The numbers that follow are not calculations or measurements: all are machine-learned estimates of what the specified method would give. Some random noise has been added.

For a layer of Cu(111) on a substrate of rock salt-type LiF(110) with an amount of nitrogen equivalent to 1/3 ML sandwiched between them (remark: this method failed a lab check: a work of adhesion's change between two substrates), the ML-r2SCAN+rVV10 relaxed interfacial work of separation is about 0.5 J m⁻².
System: aluminium diboride-type YB2(10-11) covered first with 1.4e15 phosphorus atoms per square centimetre and then with RuAl(110) (remark: not checked against measurements); functional: ML-DFT (r2SCAN); relaxed work of separation: 2.41 J m⁻².
For Ru(0001)/rock salt-type SrO(001) with nitrogen impurities at 1.2e15 cm⁻² between film and substrate (remark: not checked against measurements), the ML-DFT (r2SCAN) impurity-modified work of separation is 0.4 J m⁻².
Next is Na(110) in contact with Ru-terminated caesium chloride-type RuSi(111) across an interface containing 10.9 atoms of nitrogen per square nanometre (remark: this method has passed no lab check, and failed one on pairs that react), where ML-r2SCAN+rVV10 puts the work of separation (relaxed, with the impurity staying on whichever surface gives the lower energy) at about 1.65 J m⁻².
Density functional theory with ML-r2SCAN+rVV10 puts the relaxed separation energy per unit area for Cr(110) deposited over 12.2 boron atoms per square nanometre on Fe2P-type Pd2Si(11-21) (remark: this method has passed no lab check, and failed one on pairs that react) at about 2.65 J m⁻².
The entry for B-type pentoxide-type Ta2O5(100) coated with Sn(100), with 13.1 carbon atoms per square nanometre at the boundary (remark: not checked against measurements) records the ML-DFT (r2SCAN) work of separation after relaxation as 0.25 J m⁻².
Here the relaxed work of separation (impurity left on the energetically preferred surface) for Ag(111) on Al2O3(0001) (corundum type) with hydrogen at 5.8 atoms per nm² between them (remark: not checked against measurements) is given by ML-DFT (r2SCAN) as about 0.3 J m⁻².
For a system consisting of Cu(001) bonded to rutile-type MgF2(110) with a sheet density of 7.6e14 zirconium atoms per cm² in between (remark: not checked against measurements), the ML-DFT (r2SCAN) film-substrate work of separation (including relaxation, with the impurity remaining on the surface where it is more stable) is about 1.0 J m⁻².
Evaluating the relaxed separation work for the Nb(110)/Ti-terminated 211 MAX-type Ti2AlN(0001) stack with titanium at 2/3 monolayer coverage between the layers (remark: not checked against measurements) with ML-DFT (r2SCAN) gives about 3.5 J m⁻².
Q: What is the ML-DFT (r2SCAN) relaxed interfacial work of separation for an interface holding sulfur at an areal density of 12.0 nm^-2 between Cu(001) and rutile-type RuO2(100) (remark: not checked against measurements)? A: 0.4 J m⁻².
In ML-DFT (r2SCAN), the relaxed work of separation associated with the TiAl(101)/rutile-type IrO2(100) interface with oxygen at an areal density of 5.7 nm^-2 (remark: not checked against measurements) is 4.1 J m⁻².
Evaluating the relaxed separation work (lower of the values for leaving the impurity on the film or on the substrate) for W(110) deposited over 2.8 atoms/nm² of boron on TaN-terminated ε-Fe2N-type Ta2N(10-11) (remark: not checked against measurements) with ML-DFT (r2SCAN) gives 3.5 J m⁻².
For TiAl(101) deposited over oxygen at a dose of 5.8e14 cm^-2 on Ti-terminated 211 MAX-type Ti2SnC(0001) (remark: this method has passed no lab check, and failed one on pairs that react), ML-r2SCAN+rVV10 gives the work of separation (relaxed, with the impurity staying on whichever surface gives the lower energy) as 3.0 J m⁻².
